README: all listed values are machine-learned estimates of what the stated method would give and should not be cited as calculations or measurements. Some random noise has been added.

Next is one vanadium atom adsorbed on the sheet and one Na atom adsorbed on the sheet in adjacent positions in the monolayer MoS2 lattice (remark: all defects neutral), where estimated HSE06 puts the pair binding energy at 1.00 eV.
The relaxed adhesion energy (work per area to split the interface, minimized over which surface keeps the impurity) obtained with estimated r2SCAN+rVV10 for Ti2N(101) (anti-rutile structure) coated with Ag(001), with 5.9 atoms of B per square nanometre at the boundary (remark: this method has passed no lab check, and failed one on pairs that react) is 2.57 J/m2.
As for one Al atom in an interstitial position and one C atom in an interstitial position side by side in WSe2 (P63/mmc), the pair dissociation energy (energy needed to split the neutral pair into isolated neutral defects) with estimated HSE06 comes out at about 1.72 eV.
With the estimated r2SCAN functional, the segregation energy (energy change on moving the dopant from inside the semiconductor to its most stable interface site) for a single Ni interstitial sitting between the Er5Si3 film and the SiGe(001) surface (remark: an idealized interface) works out to about -2.0 eV.
The estimated r2SCAN data give the segregation energy (minimum dopant energy over interface sites minus its energy within the semiconductor) for one B atom in place of a host Si atom where Zn meets Si(110) (remark: an idealized interface) as -0.4 eV.
With the estimated HSE06 functional, the binding energy for a defect pair in CaF2 (Fm-3m) with La occupying one Ca site next to interstitial Cl (remark: all defects neutral) works out to 7.46 eV.
